Surrogate-model predictions

| Crystal | Symmetry | System | Theory | Result |
|---|---|---|---|---|
| ZrSiO4 | - | interstitially diffusing Sn in the +4 charge state, zircon-type | surrogate r2SCAN | energy barrier for diffusion (excluding formation) 1.39 eV |
| WSe2 | - | interstitial Ga carrying total charge +1, bulk 2H | estimated r2SCAN | rate-limiting migration barrier 1.46 eV |
| SiC | P63mc | As migration by the interstitial mechanism, 4H, charge +1 | ML-r2SCAN | migration barrier 2.35 eV |
| Sc2O3 | Ia-3 | Sn interstitial [+2], bixbyite | ML-r2SCAN | migration enthalpy 1.67 eV |
| TaN | P-6m2 | Ta-site C with an adjacent Ta vacancy, WC-type | estimated r2SCAN | migration barrier 3.87 eV |
| ZnSe | F-43m | interstitial F diffusion, zinc-blende, charge +1 | ML-estimated HSE06 | diffusion barrier 1.55 eV |
| WS2 | P63/mmc | interstitially diffusing As, q = -1, bulk 2H | ML-estimated r2SCAN | activation energy for migration 0.99 eV |
| LaAlO3 | R-3c | germanium migration by the interstitial mechanism, rhombohedral, charge +4 | ML-HSE06 | rate-limiting migration barrier 1.85 eV |
| CdTe | F-43m | interstitial La diffusion, zinc-blende, charge +3 | ML-predicted r2SCAN | migration barrier 1.1 eV |
| cuprite Cu2O | - | 0 state of S on interstitial sites | ML-estimated r2SCAN | long-range migration barrier 0.68 eV |
| InP | - | In-site W with an adjacent In vacancy carrying total charge -2, zinc-blende | surrogate r2SCAN | energy barrier for diffusion (excluding formation) 2.11 eV |
| monoclinic zirconia | P2₁/c | vanadium hopping between interstitial positions, q = +5 | ML-estimated r²SCAN | migration barrier 1.97 eV |
| YF3 | - | As on interstitial sites with charge +5, orthorhombic | ML-estimated r2SCAN | migration enthalpy 2.33 eV |
| CaF2 | Fm-3m | N migration by the interstitial mechanism, fluorite-type, charge -3 | ML-HSE06 | kinetic barrier to long-range diffusion 1.42 eV |
| zinc-blende GaAs | - | vacancy-assisted Cl on As sites (with V_As) [-1] | ML-estimated r2SCAN | kinetic barrier to long-range diffusion 2.76 eV |
| garnet Y3Al5O12 | - | interstitial In atom in charge state +1 | surrogate HSE06 | long-range migration barrier 0.71 eV |